Output of a DFT surrogate for possibly hypothetical materials (not calculations)

With ML-r2SCAN+rVV10, we obtain for Co3RuB5 (P-1) a sunlight absorbed by an opaque piece of 46 %.

Calculations on YCu₂Ge₂ (I4/mmm, no. 139) with ML-r2SCAN yield a sunlight absorbed by an opaque piece of 45 %.

With ML-r2SCAN, we obtain for TiAuMn₂ (P4/mmm, no. 123) a sunlight absorbed by an opaque piece of 44 %.

With ML-r2SCAN, we obtain for CaZr3N4 (P63/mmc) a sunlight absorbed by an opaque piece of 40 %.

With ML-r2SCAN, we obtain for Cd₂Au₃Sn (P4/mmm, no. 123) a sunlight absorbed by an opaque piece of 19 %.

Calculations on Ba7Ir5 (C2/m) with ML-r2SCAN yield a sunlight absorbed by an opaque piece of 56 %.

With ML-r2SCAN, we obtain for Sr₂Ca₁₆Zn₃Sn₄Au₈ (Pm, no. 6) a sunlight absorbed by an opaque piece of 44 %.

Calculations on Y4NiAl3 (P4/mmm) with ML-r2SCAN yield a sunlight absorbed by an opaque piece of 44 %.

Calculations on PtMnTe₅ (Cmcm, no. 63) with ML-r2SCAN+rVV10 yield a sunlight absorbed by an opaque piece of 44 %.

Calculations on PdCa₂Ag (Cmmm, no. 65) with ML-r2SCAN yield a sunlight absorbed by an opaque piece of 31 %.

Calculations on Sc6Ti2CoRhN3 (P4/nmm) with ML-r2SCAN yield a sunlight absorbed by an opaque piece of 51 %.

With ML-r2SCAN, we obtain for Sc₅Al₄Ge (P4/mmm, no. 123) a sunlight absorbed by an opaque piece of 43 %.

With ML-r2SCAN, we obtain for Er₉Cu₄Ni₁₀SbPd (F4̄3m, no. 216) a sunlight absorbed by an opaque piece of 40 %.

Calculations on La₂Mg₃Zn₄Ge (P4̄m2, no. 115) with ML-r2SCAN yield a sunlight absorbed by an opaque piece of 39 %.

With ML-r2SCAN+rVV10, we obtain for Ba₃Ti₂Al₄Ru₆ (P3m1, no. 156) a sunlight absorbed by an opaque piece of 47 %.

With ML-r2SCAN, we obtain for Ni₆ZnGa₈ (R3̄, no. 148) a sunlight absorbed by an opaque piece of 45 %.

Calculations on ZrMoP (P4/nmm, no. 129) with ML-r2SCAN yield a sunlight absorbed by an opaque piece of 44 %.

Calculations on Y₄MgPd₅ (P4/mmm, no. 123) with ML-r2SCAN yield a sunlight absorbed by an opaque piece of 36 %.

With ML-r2SCAN, we obtain for Ba₃Ga₉Zn₂ (Immm, no. 71) a sunlight absorbed by an opaque piece of 36 %.

Calculations on CaY₂Te₃ (Immm, no. 71) with ML-r2SCAN+rVV10 yield a sunlight absorbed by an opaque piece of 54 %.

With ML-r2SCAN, we obtain for HfCuAs2 (P4/nmm) a sunlight absorbed by an opaque piece of 43 %.

With ML-r2SCAN, we obtain for Ca₂PtSn₂ (C2/m, no. 12) a sunlight absorbed by an opaque piece of 51 %.

Calculations on Ba3Al2Si3 (Cmcm) with ML-r2SCAN yield a sunlight absorbed by an opaque piece of 55 %.

With ML-r2SCAN, we obtain for Ti₃CuPd₂Al₃ (P6̄2m, no. 189) a sunlight absorbed by an opaque piece of 40 %.

Calculations on Ta₄Co₂N (Fd3̄m, no. 227) with ML-r2SCAN yield a sunlight absorbed by an opaque piece of 44 %.

With ML-r2SCAN, we obtain for Sc₅CuAl₄ (P4/mmm, no. 123) a sunlight absorbed by an opaque piece of 44 %.

Calculations on CoAu5 (P-62m) with ML-r2SCAN yield a sunlight absorbed by an opaque piece of 31 %.

Calculations on YNiCo (Cmcm, no. 63) with ML-r2SCAN yield a sunlight absorbed by an opaque piece of 41 %.

Calculations on Y₇Sc₉Ti₆Sn₃Ir (Cmmm, no. 65) with ML-r2SCAN yield a sunlight absorbed by an opaque piece of 46 %.

Calculations on Mg₂TiAgPt (Cm, no. 8) with ML-r2SCAN yield a sunlight absorbed by an opaque piece of 41 %.

Calculations on AlTa₄Nb₅ (P4/mmm, no. 123) with ML-r2SCAN yield a sunlight absorbed by an opaque piece of 33 %.

With ML-r2SCAN, we obtain for Zr₃Ta₃Al₄Ga₂Ni₂Pt₄ (P3m1, no. 156) a sunlight absorbed by an opaque piece of 50 %.